formula, space group, functional, effective hole mass [mₑ]
Pb2PdF6, Cmce, ML-r2SCAN, 3.8
monoclinic BaRa₂Sr₆Sn₃Te₁₂, No. 10, ML-r2SCAN+rVV10, 1.23